Learned estimates of DFT results for possibly hypothetical materials.

Calculations on a Ba(110)/corundum-structured In2O3(01−12) stack with ML-r2SCAN+rVV10 with HSE06 band edges yield an electron Schottky barrier of -0.74 eV. With ML-r2SCAN with HSE06's shift, we obtain for a-Sb0.47As0.28Se0.17S0.08 (remark: a learned potential made the glass; this method failed a lab check) a predicted optical band gap Eg from the Tauc plot of 0.46 eV. With ML-r2SCAN+rVV10, we obtain for Ag(111) on a LaSn3(100) substrate (remark: this method failed a lab check) an ideal work of separation of 1.76 J/m². Calculations on Al(111) on NaTaO3(010) (orthorhombic perovskite structure) with ML-r2SCAN+rVV10 with HSE06 band edges yield an electron Schottky barrier of 0.04 eV. With ML-r2SCAN with HSE06 band edges, we obtain for an YGe/BAs(110) Schottky contact (remark: this method failed a lab check) an electron Schottky barrier of 1.55 eV. Calculations on the β-Al0.5In0.25Ga1.25O3–β-Al1.25In0.5Ga0.25O3 heterointerface, coherently strained to (010)-oriented β-AlIn0.5Ga0.5O3 with an ML model of a dielectric-dependent hybrid+SOC (remark: this method failed a lab check) yield a valence band offset of β-Al0.5In0.25Ga1.25O3 with respect to β-Al1.25In0.5Ga0.25O3 of 0.27 eV. With ML-r²SCAN, we obtain for Nb3Bi on a-Al2O3 (remark: a learned potential made the glass; this method failed a lab check) an effective workfunction Φ_eff of 4.18 eV. With ML-r²SCAN, we obtain for BNaP (C2/m) a CBM effective mass of 0.51 mₑ. With ML-HSE06+SOC, we obtain for the CdS–MgSe0.875Te0.125 heterointerface, coherently strained to (001)-oriented InP (remark: this method failed a lab check) a valence band offset of CdS with respect to MgSe0.875Te0.125 of -0.25 eV. Calculations on the CaCu2MgP2(01-13) surface (P-3m1) with ML-RPBE yield a ΔE_N (RPBE) of 0.87 eV. With ML-r2SCAN+rVV10, we obtain for amorphous Ti85B15 oxide (remark: a learned potential made the glass) a ΔEf of -3.16 eV atom⁻¹. Calculations on N2PaSeY (R3m) with ML-r²SCAN yield an incompressibility of 133 GPa. With ML-r²SCAN, we obtain for half-Heusler RuSbTa (remark: without LO-TO splitting) a highest optical phonon frequency at Γ of 225 cm^-1. Calculations on a neutral nitrogen monovacancy in SnN2·H2O (Pnma) (under nitrogen-rich conditions) with ML-r2SCAN+U+rVV10 yield a formation enthalpy of 1.31 eV. Calculations on As5Ba5Nb12S8 (R-3) with ML-HSE yield a predicted band-gap energy of 0.00 eV. Calculations on ML SnS2/Al(100) with ML-r2SCAN+rVV10 with HSE06 band edges (remark: this method failed a lab check) yield an electron Schottky barrier of 0.71 eV. With ML-r2SCAN+rVV10, we obtain for the (116) surface of Fr2OsO2F4 (I4/mmm) an ionization potential of 4.83 eV. With ML-r2SCAN+rVV10, we obtain for RhAuP2S6 (Pbca) a CBM effective mass of 0.94 mₑ. Calculations on Rh3Te2 on H-terminated diamond(111) with ML-r2SCAN with HSE06 band edges (remark: this method failed a lab check) yield an electron Schottky barrier of 4.84 eV. With ML-HSE06+SOC, we obtain for the ZnS0.3125Te0.6875–In0.0625Al0.9375As0.9375Sb0.0625 heterointerface, coherently strained to (001)-oriented ZnSe (remark: this method failed a lab check) a valence band offset of ZnS0.3125Te0.6875 with respect to In0.0625Al0.9375As0.9375Sb0.0625 of 0.24 eV. Calculations on monolayer Bi2Se3 on Al(111) with ML-r2SCAN+rVV10 with HSE06 band edges (remark: this method failed a lab check) yield an electron Schottky barrier of -0.86 eV. With ML-r2SCAN+U, we obtain for the Ba_Sr + Sr_Ba antisite pair in Ba3Mo2O9Sr (P-3m1) (charge: 0) an E_f (close antisite pair) of 1.58 eV. Calculations on a-Te0.94Sn0.06 with ML-r2SCAN with HSE06's shift (remark: a learned potential made the glass; this method failed a lab check) yield a predicted optical band gap Eg from the Tauc plot of 0.35 eV. Calculations on orthorhombic MnS4Sb2 with ML-r2SCAN and PBEsol+U yield an ion-clamped dielectric constant of 11.1.